Machine-learning estimates, not calculations

ML-estimated r2SCAN+rVV10 run on R-3 ZnPdF6(0001) on P-3m1 Tm2O2S(0001) finished: ideal work of separation = 1.2 J/m²
ML-estimated r2SCAN+rVV10 run on Im-3m Na(110) on Pm-3m BaMoO3(111) finished: ideal work of separation = 1 J/m²
ML-estimated r2SCAN+rVV10 run on Fm-3m CaSe(100) on I4/mmm OsAl2(001) finished: ideal work of separation = 0.7 J/m²
ML-estimated r2SCAN+rVV10 run on Pm-3m YbIn(100) on Cmcm SrSn(010) finished: ideal work of separation = 1.2 J/m²
ML-estimated r2SCAN+rVV10 run on PrHg(110) deposited on CuGaSe2(110) (remark: this method failed a lab check: work of separation) finished: ideal work of separation = 1.7 J/m²
ML-estimated r2SCAN+rVV10 run on Cu(110) deposited on Ac2O3(01-11) (remark: this method failed a lab check: work of separation) finished: ideal work of separation = 1.2 J/m²
ML-estimated r2SCAN+rVV10 run on LaRh2(111) deposited on AlN(0001)B (remark: this method failed a lab check: work of separation) finished: ideal work of separation = 2.6 J/m²
ML-estimated r2SCAN+rVV10 run on NiAl(110) deposited on Rh2S3(100) (remark: this method failed a lab check: work of separation) finished: ideal work of separation = 2.1 J/m²
ML-estimated r2SCAN+rVV10 run on WP2(111) deposited on β-Co(100) finished: ideal work of separation = 3.3 J/m²
ML-estimated r2SCAN+rVV10 run on LaSb(100) deposited on Ag2SiS3(001) (remark: this method failed a lab check: work of separation) finished: ideal work of separation = 1.1 J/m²
ML-estimated r2SCAN+rVV10 run on hexagonal YSi2(10-11) deposited on hexagonal Co(10-10) finished: ideal work of separation = 3.2 J/m²
ML-estimated r2SCAN+rVV10 run on Pnma PdGe(101) on P6/mmm TaB2(10-11) finished: ideal work of separation = 2.1 J/m²
ML-estimated r2SCAN+rVV10 run on HfSi2(010) deposited on ZnGa2O4(100) (remark: this method failed a lab check: work of separation) finished: ideal work of separation = 2.8 J/m²
ML-estimated r2SCAN+rVV10 run on ScN(100) deposited on tetragonal BaTiO3(100) finished: ideal work of separation = 1.4 J/m²
ML-estimated r2SCAN+rVV10 run on HoTl(100) deposited on VIr3(100) finished: ideal work of separation = 4.7 J/m²
ML-estimated r2SCAN+rVV10 run on NdAlO3(01-12) deposited on Bi2SiO5(100) finished: ideal work of separation = 2.1 J/m²
ML-estimated r2SCAN+rVV10 run on P63/mmc Be(10-10) on Pnma NiGe(001) finished: ideal work of separation = 2.4 J/m²
ML-estimated r2SCAN+rVV10 run on HfSi(001) deposited on CaCN2(01-12) (remark: this method failed a lab check: work of separation) finished: ideal work of separation = 1.2 J/m²
ML-estimated r2SCAN+rVV10 run on ZrRu(100) deposited on body-centered cubic W(100) finished: ideal work of separation = 7.5 J/m²
ML-estimated r2SCAN+rVV10 run on Ti3Ge(110) deposited on Ti(0001) finished: ideal work of separation = 3.8 J/m²
ML-estimated r2SCAN+rVV10 run on Pd3S(110) deposited on BiCuS2(001) (remark: this method failed a lab check: work of separation) finished: ideal work of separation = 1.3 J/m²
ML-estimated r2SCAN+rVV10 run on CdAs2O6(10-10) deposited on NaF(100) finished: ideal work of separation = 0.3 J/m²
ML-estimated r2SCAN+rVV10 run on R-3m RbLaSe2(11-20) on R-3c InF3(01-12) finished: ideal work of separation = 1.4 J/m²
ML-estimated r2SCAN+rVV10 run on Fe(100) deposited on PdAs2(100) finished: ideal work of separation = 2.8 J/m²
ML-estimated r2SCAN+rVV10 run on Si2N2O(110) deposited on CaNb2O6(010) finished: ideal work of separation = 2.2 J/m²
ML-estimated r2SCAN+rVV10 run on Y4C5(010) deposited on Co2AlSi2(11-20) finished: ideal work of separation = 2.7 J/m²
ML-estimated r2SCAN+rVV10 run on HfTe3(001) deposited on Sb2S3(100) (remark: this method failed a lab check: work of separation) finished: ideal work of separation = 0.3 J/m²
ML-estimated r2SCAN+rVV10 run on V2C(110) deposited on CoGe(100) finished: ideal work of separation = 5.3 J/m²
ML-estimated r2SCAN+rVV10 run on IrGe(101) deposited on Ba2ZnN2(101) (remark: this method failed a lab check: work of separation) finished: ideal work of separation = 0.9 J/m²
ML-estimated r2SCAN+rVV10 run on MnP-type NiGe(210) with a CoAl(110) overlayer (remark: this method has passed no lab check, and failed one on pairs that react) finished: ideal work of separation = 2.8 J/m²
ML-estimated r2SCAN+rVV10 run on Ti2C(100) deposited on InAs(100) (remark: this method failed a lab check: work of separation) finished: ideal work of separation = 2.8 J/m²
ML-estimated r2SCAN+rVV10 run on Pm-3m CuAu3(111) on P-6m2 TaN(10-11) finished: ideal work of separation = 3.6 J/m²